Surrogate-model predictions

Fm-3m TaN(100) on Pnma TlF3(010) by ML-estimated r²SCAN+rVV10 (remark: this method failed a lab check: work of separation) => interfacial work of separation 4.7 J/m^2
Ti5Al2C3(0001) on top of ThTe(110) by ML-estimated r²SCAN+rVV10 => interfacial work of separation 2.6 J/m^2
Ru(10-10) on top of Pd2B(101) by ML-estimated r²SCAN+rVV10 => interfacial work of separation 4.22 J/m^2
MgSe2(110) on top of PdS(110) by ML-estimated r²SCAN+rVV10 => interfacial work of separation 0.73 J/m^2
Nb2O5(100) on top of SrMg2N2(0001) by ML-estimated r²SCAN+rVV10 => interfacial work of separation 1.05 J/m^2
BeTe(111)B on top of Mg3Sb2(0001) by ML-estimated r²SCAN+rVV10 => interfacial work of separation 0.9 J/m^2
TiGe2(010) on top of fcc Co(100) by ML-estimated r²SCAN+rVV10 => interfacial work of separation 3.6 J/m^2
PrCd(100) on top of Ag2F(10-10) by ML-estimated r²SCAN+rVV10 => interfacial work of separation 3.17 J/m^2
AlAs(100) on top of BaZnF4(010) by ML-estimated r²SCAN+rVV10 => interfacial work of separation 0.9 J/m^2
TiN(001) on HfSi2(101) (C49 structure) by ML-estimated r²SCAN+rVV10 (remark: this method has passed no lab check, and failed one on pairs that react) => interfacial work of separation 1.5 J/m^2
FeAl6(001) on top of cubic HfO2(111) by ML-estimated r²SCAN+rVV10 (remark: this method failed a lab check: work of separation) => interfacial work of separation 1.23 J/m^2
R-3m Ti8C5(01-12) on F-43m CuI(110) by ML-estimated r²SCAN+rVV10 (remark: this method failed a lab check: work of separation) => interfacial work of separation 1.58 J/m^2
Pt(111) on top of SrAgP(0001) by ML-estimated r²SCAN+rVV10 (remark: this method failed a lab check: work of separation) => interfacial work of separation 2.91 J/m^2
P-6m2 WN(10-12) on Fm-3m Ir(110) by ML-estimated r²SCAN+rVV10 => interfacial work of separation 5.67 J/m^2
NdTe(100) on top of Ir3Ge7(110) by ML-estimated r²SCAN+rVV10 => interfacial work of separation 1.63 J/m^2
Hf3Te2(001) on top of LiPb(11-20) by ML-estimated r²SCAN+rVV10 => interfacial work of separation 0.43 J/m^2
BaBr2(001) on top of cubic ZrO2(111) by ML-estimated r²SCAN+rVV10 => interfacial work of separation 0.49 J/m^2
Ta(110) on top of VTc(110) by ML-estimated r²SCAN+rVV10 => interfacial work of separation 5.3 J/m^2
Cmce Ga(100) on P63/mcm Hf5Ge3(10-11) by ML-estimated r²SCAN+rVV10 => interfacial work of separation 2.6 J/m^2
Au(111) on top of ZnAs(001) by ML-estimated r²SCAN+rVV10 (remark: this method failed a lab check: work of separation) => interfacial work of separation 1.26 J/m^2
Lu(0001) on top of CaSe(100) by ML-estimated r²SCAN+rVV10 (remark: this method failed a lab check: work of separation) => interfacial work of separation 1.08 J/m^2
Fm-3m Fe3Al(100) on R-3m TlSbTe2(10-14) by ML-estimated r²SCAN+rVV10 (remark: this method failed a lab check: work of separation) => interfacial work of separation 2.39 J/m^2
I41/amd MoB(001) on Fm-3m Li2Se(111) by ML-estimated r²SCAN+rVV10 (remark: this method failed a lab check: work of separation) => interfacial work of separation 0.63 J/m^2
Li(110) on TaN-ended TaN(10−11) (tungsten carbide structure) by ML-estimated r²SCAN+rVV10 (remark: this method has passed no lab check, and failed one on pairs that react) => interfacial work of separation 2.34 J/m^2